a-Te-Ga-Si (33 at.% Ga and 30 at.% Si, balance Te); ML-hybrid DFT (HSE06) (remark: a learned potential made the glass); predicted gap without tail states 1.7 eV
La5Si3 on InGaP2(001); ML-r2SCAN with HSE06 band edges (remark: this method failed a lab check); φBn 0.5 eV
Sc2Se2S [R-3m, No. 166], temperature: 300; ML-r2SCAN+rVV10; lattice contribution to the thermal conductivity at 300 K (directional average, single isotope per element, r2SCAN + BTE) 7 W/(m K)
Hf3NbMn8 [P3m1, No. 156], (01-13) facet; ML-DFT (r2SCAN); ΔE_ads(NH3) at the r²SCAN level -1.3 eV
Ag2HgGeTe4 [I-4, No. 82], (001) facet; ML-DFT (r2SCAN); H adsorption energy (r2SCAN) 0.8 eV
single-layer HfS2/Zn(0001) interface; ML-r2SCAN+rVV10; rigid work of separation 0.5 J/m²
amorphous Y59Bi29Na12 oxide; ML-r2SCAN with HSE06's shift (remark: a learned potential made the glass; this method failed a lab check); predicted Tauc bandgap Eg 3.5 eV
KSbO3/Sr0.5Ca0.5Hf0.25Sn0.75O3 on SrTiO3(001); an ML model of a dielectric-dependent hybrid + spin-orbit coupling (remark: this method failed a lab check); valence-band offset (first layer minus the second layer) 0.2 eV
Ti6FeRh [I4/mmm]; ML-DFT (r2SCAN) (remark: without LO-TO splitting); ω_max(Γ) 299 cm^-1
ZrAuIn [P-62c, No. 190], (0001) facet; ML-DFT (r2SCAN); E_vac − EF 3.7 eV
Ce(001) coating on TaN(110) (rock salt type); ML-r2SCAN+rVV10 (remark: this method failed a lab check); reversible work per unit area to separate the interface into two free surfaces 3.7 J/m²
NaLuAs2O7 [C2, No. 5], (010) facet, from the bulk band edges; ML-r2SCAN+U; VBM depth below vacuum 7.9 eV
monolayer SnS on Ru(10-10); ML-r2SCAN+rVV10 with HSE06 band edges (remark: this method failed a lab check); φBn 0.5 eV
AgNiSbS3 [P2_12_12_1, No. 19], Sr_Ag; ML-hybrid DFT (HSE06) (remark: further charges may be stable); (+/0) thermodynamic transition level above the valence band edge 1.5 eV
monolayer α-In2Se3 (tetrahedral In down) on Re(0001); ML-r2SCAN+rVV10; rigid work of separation 3.0 J/m²
Rb3Pd2O6 [R-3, No. 148]; ML-DFT (r2SCAN); resistivity ρ at 300 K 136 μΩ-cm
C16H12N2O4MgS [P-1, No. 2]; ML-hybrid DFT (HSE06); predicted energy band gap 3.5 eV
Hg0.5Mg0.5S0.5Te0.5/InSb on GaSb(001); ML-HSE06 + spin-orbit coupling (remark: this method failed a lab check); conduction-band offset (second layer minus the first layer) 0.2 eV
tetragonal W5Si3(101) grown on cubic MgTe2(100); ML-r2SCAN+rVV10 (remark: this method failed a lab check); work per unit area to separate the interface into two free surfaces 1.8 J/m²
Sc6Zn2N [Fm-3m, No. 225]; ML-DFT (r2SCAN); compression modulus 83 GPa
SrLa2Mg2In2 [R-3m, No. 166]; ML-DFT (r2SCAN); predicted energy band gap 0.0 eV
CaSiF6 (calcium hexafluorosilicate) [R-3, No. 148]; ML-r2SCAN+U and HSE06; high-frequency dielectric constant ε∞ 1.9
amorphous zinc boron silicon germanium oxide (Zn0.4B0.31Si0.17Ge0.12O1.445); ML-r2SCAN+rVV10 (remark: a learned potential made the glass); E 65 GPa
single-layer Bi2Te3/Sn(101) interface; ML-r2SCAN+rVV10; rigid work of separation 0.4 J/m²